- Ca₇Y₁₄TlPd₃Rh₁₄ (I4̄m2, No. 119): ML-r2SCAN N(EF) including spin-orbit coupling 0.43 per eV per atom
- V₃Ge₂ (P4/mbm, No. 127): ML-r2SCAN resistivity–mean free path product (ρλ) 29 ×10⁻¹⁶ Ω m²
- CaYCuVO₆ (Pc, No. 7): ML-r2SCAN+U estimated logarithmic volume derivative of the minimum direct bandgap 2.9 eV
- Rb₄NaFe₂AgBr₁₂ (Fm3̄m, No. 225): ML-r2SCAN+U+rVV10 shifted to the HSE06 gap photon energy hν at the 1 per micron onset of direct absorption 2.1 eV
- Cu₅MoAs₂O₁₄ (P1̄, No. 2): ML-r2SCAN and HSE06 highest infrared intensity among the vibrational modes 2991 km/mol
- BaGeMoO₅ (C2/c, No. 15): ML-r2SCAN+U volume per atom 14 Å3/atom
- Pa2SeS2N2 (P21): ML-r2SCAN estimated lowest direct energy gap with spin–orbit effects 0.9 eV
- BPtZnAl (P4mm): ML-r2SCAN resistivity–mean free path product (ρλ) 15 ×10⁻¹⁶ Ω m²
- Ag₃TaS₄ (P4̄3m, No. 215), sulfur-site chlorine (Cl_S), Δμ at the growth limit of lowest defect ΔHf: ML-r2SCAN+rVV10 with HSE06 band edges (remark: further charges may be stable) defect formation energy of the +1 charge state for EF at the valence band edge 0.5 eV
- KFeP2S7 (P63mc), at 300 K: ML-r2SCAN four-phonon scattering as a percentage of all scattering of heat-carrying phonons 22
- Zr₂W₃Al (Amm2, No. 38): ML-r2SCAN lightness in the CIE L*a*b* color space 80
- YMgZn (P6₃/mmc, No. 194): ML-r2SCAN plasma frequency along the direction where it is lowest 4.1 eV
- Bi11In5O24 (C2): ML-r2SCAN and HSE06 max. energy harvesting FoM 1.5 GPa
- Nd₂SF₄ (R3̄m, No. 166): ML-r2SCAN electron effective mass including polaronic renormalisation 2.5 m0
- ZrTaNbRu (P-3m1): ML-r2SCAN elastic stiffness constant C33 285 GPa
- C₁₂H₂₆Cl₂O₁₀ (P1̄, No. 2): ML-r2SCAN+rVV10 elastic stiffness constant C33 28 GPa